crystal; symmetry; case; functional; remark; result
Sr2Mg3Ca2; C2/m, No. 12; -; ML-r2SCAN meta-GGA; -; estimated electronic band gap 0.00 eV
Cu2MnSiS4; I-42m, No. 121; (001)-oriented surface; ML-r2SCAN+rVV10; -; E_surf 0.61 J/m²
Ca5N2Se2; C2/m; -; ML-r2SCAN meta-GGA; -; direction-averaged phonon thermal conductivity of the isotopically pure crystal at room temperature from the Boltzmann transport equation with r2SCAN 2.73 W/mK
CsYCu2OI4; P2/m, No. 10; -; ML-r2SCAN meta-GGA; -; G 7.6 GPa
BiCrSe2; R-3m, No. 166; -; ML-r2SCAN+rVV10; -; estimated electronic band gap 0.00 eV
crystalline Mo3AlC4 in contact with ZrO2, with 2 interfacial O atoms per nm²; -; -; ML-r2SCAN meta-GGA; "a learned potential made the glass; this method failed a lab check"; eWF 3.91 eV
KRb3Ba8O10; P1, No. 1; -; ML-r2SCAN+rVV10; -; estimated electronic band gap 2.20 eV
single-layer Sb2Te3 on a Td-WTe2 electrode; -; -; ML-r2SCAN+rVV10 with HSE06 band edges; this method failed a lab check; Schottky barrier Φ_n 0.29 eV
Sr0.5Ca0.5Hf0.75Sn0.25O3/Ba0.5Pb0.5TiO3 on La0.5Y0.5Ga0.25Sc0.75O3(001); -; -; an ML model of a dielectric-dependent hybrid + SOC; this method failed a lab check; valence band lineup (Sr0.5Ca0.5Hf0.75Sn0.25O3 measured from Ba0.5Pb0.5TiO3) -1.52 eV
MgGeAu2S4; P41212, No. 92; sulfur on the gold site, growth conditions giving the lowest defect formation energy; ML-r2SCAN with HSE06 band edges; further charges may be stable; midgap formation energy 1.46 eV
film of CuZn on BP(001); -; -; ML-r2SCAN meta-GGA; -; energy per unit interface area 1.25 J/m²
Lu2Cu2SiHgTe2S6; C2; Cu vacancy; ML-HSE06 hybrid DFT; further charges may be stable; E(0/-) - E_VBM 0.16 eV
junction between Si0.59375Ge0.40625 and Zn0.6875Cd0.3125S, coherently strained to (001)-oriented In0.375Ga0.625P; -; -; ML-HSE06 + SOC; this method failed a lab check; conduction band lineup (Zn0.6875Cd0.3125S measured from Si0.59375Ge0.40625) 0.05 eV
single-layer WSSe (Se side down) on a NbSe2 electrode; -; -; ML-r2SCAN+rVV10; -; ideal work of separation (unrelaxed) 0.32 J/m²
Hf; P6/mmm, No. 191; dilute Ti impurity; ML-r2SCAN meta-GGA; -; heat of solution with respect to the pure elemental solute 0.21 eV
NbB2 on AlN(000-1); -; -; ML-r2SCAN meta-GGA; -; energy per unit interface area 1.79 J/m²
hexagonal BN(0001) on a monoclinic LaVO4(011) substrate; -; -; ML-r2SCAN+rVV10; this method failed a lab check; interfacial work of separation 0.34 J/m²
cubic Cs2PtCl6(111) on a rhombohedral CuFeO2(01-12) substrate; -; -; ML-r2SCAN+rVV10; this method failed a lab check; interfacial work of separation 0.37 J/m²
P42/m PdS(001) on P21/c Ca3WO6(10-1); -; -; ML-r2SCAN+rVV10; this method failed a lab check; interfacial work of separation 1.08 J/m²
KPrSnTeSe2; P3m1, No. 156; tin on the tellurium site, growth conditions giving the lowest defect formation energy; ML-r2SCAN+rVV10 with HSE06 band edges; further charges may be stable; midgap formation energy 1.74 eV
P21/c Ba3P14(011) on Pnma GeS(100), fit 2; -; -; ML-r2SCAN+rVV10 with HSE06 band edges; -; valence band lineup (Ba3P14 measured from GeS) -0.62 eV
film of Mg on diamond(001); -; -; ML-r2SCAN meta-GGA; -; energy per unit interface area 3.50 J/m²
ScRh3Al; C2/m, No. 12; -; ML-r2SCAN meta-GGA; -; bulk modulus B_0 186 GPa
AgLuTeSe; Cc, No. 9; -; ML-r2SCAN+rVV10; -; direction-averaged phonon thermal conductivity of the isotopically pure crystal at room temperature from the Boltzmann transport equation with r2SCAN 0.77 W/mK